Estimates for ideal, clean interfaces

I4/mmm WSi2(110) on I4/mmm TiAl3(101) by ML-r2SCAN+rVV10 → separation work 3.7 J m⁻²